# Neural-network predictions for known or invented materials (not calculations)

* glassy Mg–Si–O–N (25 at.% Mg, 19.6 at.% Si, 37.7 at.% O and 17.7 at.% N): ML-DFT-HSE06 (remark: a learned potential made the glass) estimated bandgap energy with band tails included 4.0 eV
* Al in Mo at 550 K: ML-DFT-r2SCAN grain-boundary segregation free energy ΔG_seg -0.2 eV